Task: estimate the ML-r²SCAN result for orthorhombic hafnium titanate [P2_12_12, orthorhombic].
Answer: optical dielectric constant 5.57

Task: estimate the ML-HSE result for monoclinic AlFe6B2W4O24 [Cc, monoclinic].
Answer: optical dielectric constant 4.98

Task: estimate the ML-r²SCAN result for tetragonal rubidium niobate [P4mm, tetragonal].
Answer: optical dielectric constant 4.16

Q: What does ML-HSE give for triclinic Co2GeO3 [P-1, triclinic]?
A: The optical dielectric constant is 4.94.

Task: estimate the ML-r²SCAN result for triclinic Cs4Ge3SeS2 [P-1, triclinic].
Answer: r2SCAN electronic dielectric constant 4.50

Task: estimate the ML-r2SCAN+U and HSE06 result for orthorhombic Fe3O5F [Pmn2_1, orthorhombic].
Answer: optical dielectric constant 8.8

Task: estimate the ML-HSE result for monoclinic Ba7Al2Se6F8 [P2_1/m, monoclinic].
Answer: optical dielectric constant 3.78

Q: What does ML-HSE give for orthorhombic Sr2HgTe3 [Pnma, orthorhombic]?
A: The optical dielectric constant is 7.45.

Q: What does ML-r²SCAN give for triclinic SrMoSiN4 [P1, triclinic]?
A: The r2SCAN electronic dielectric constant is 5.44.

Q: What does ML-r²SCAN give for rhombohedral AgIn(SeO4)2 [R-3, rhombohedral]?
A: The r2SCAN electronic dielectric constant is 3.31.

Q: What does ML-r²SCAN give for Be8GaAsSe2S6 [Fdd2]?
A: The r2SCAN electronic dielectric constant is 5.58.

Q: What does ML-r²SCAN give for tetragonal strontium metaantimonate [I422, tetragonal]?
A: The optical dielectric constant is 3.31.

Q: What does ML-r²SCAN give for orthorhombic RaGa2Se4 [Cccm, orthorhombic]?
A: The r2SCAN electronic dielectric constant is 5.37.

Q: What does ML-r²SCAN give for monoclinic KBeCl2F [P2_1/c, monoclinic]?
A: The optical dielectric constant is 2.25.

Task: estimate the ML-HSE result for CsPO2NH [R-3].
Answer: optical dielectric constant 2.51

Q: What does ML-r²SCAN give for monoclinic YP2 [Cc, monoclinic]?
A: The optical dielectric constant is 13.3.

Q: What does ML-HSE give for rhombohedral YAl(BO3)2 [R-3, rhombohedral]?
A: The optical dielectric constant is 3.05.

Q: What does ML-HSE give for Cs2MnSe2 [Ibam]?
A: The optical dielectric constant is 3.90.

Q: What does ML-r2SCAN and r2SCAN+rVV10 give for tetragonal Ca2Al3AtO6 [P4/nmm, tetragonal]?
A: The optical dielectric constant is 3.54.

Q: What does ML-r²SCAN give for monoclinic Ag2ZnSiTe3Se [Cm, monoclinic]?
A: The r2SCAN electronic dielectric constant is 9.0.

Task: estimate the ML-r2SCAN and r2SCAN+rVV10 result for orthorhombic Ca2MnSe3 [Pnma, orthorhombic].
Answer: optical dielectric constant 5.82

Q: What does ML-r²SCAN give for monoclinic ScTi2FeCl2O6 [P2/c, monoclinic]?
A: The optical dielectric constant is 4.98.

Task: estimate the ML-HSE result for orthorhombic ScTl2N3 [Cmc2_1, orthorhombic].
Answer: optical dielectric constant 8.1

Q: What does ML-HSE give for orthorhombic LaZr6N9 [Cmcm, orthorhombic]?
A: The optical dielectric constant is 8.8.

Q: What does ML-r²SCAN give for AlSI [Pca21]?
A: The r2SCAN electronic dielectric constant is 4.00.

Task: estimate the ML-HSE result for rhombohedral Cs5K10Sb5S12O8 [R-3, rhombohedral].
Answer: optical dielectric constant 3.16

Q: What does ML-r2SCAN and r2SCAN+rVV10 give for trigonal Ac4GeTe6S [P-3m1, trigonal]?
A: The optical dielectric constant is 9.1.

Task: estimate the ML-r²SCAN result for rhombohedral niobium oxytribromide [R-3m, rhombohedral].
Answer: optical dielectric constant 4.85

Q: What does ML-HSE give for tetragonal Ce2NBr3 [I4_1/a, tetragonal]?
A: The optical dielectric constant is 4.45.

Task: estimate the ML-r²SCAN result for trigonal KHf2SbS6 [P-31m, trigonal].
Answer: optical dielectric constant 6.26

Task: estimate the ML-r²SCAN result for tetragonal AlHgW2O8 [P-4m2, tetragonal].
Answer: r2SCAN electronic dielectric constant 4.50

Q: What does ML-r²SCAN give for tetragonal Na2HgMnO4 [I-42m, tetragonal]?
A: The optical dielectric constant is 4.62.